{"compound": "RbPt2Te3", "space_group": "R-3m", "system": "Rb migration by the vacancy mechanism, charge: -2, path: the easiest", "method": "ML-r2SCAN+rVV10 on a learned potential's paths", "diffusion energy barrier [eV]": 0.8}
{"compound": "Ca3Pt electrode on amorphous ZrO2, with 7 O/nm² at the interface", "method": "ML-r2SCAN", "remark": "a learned potential made the glass", "work of separation with slabs frozen at the interface geometry [J m-2]": 3.1}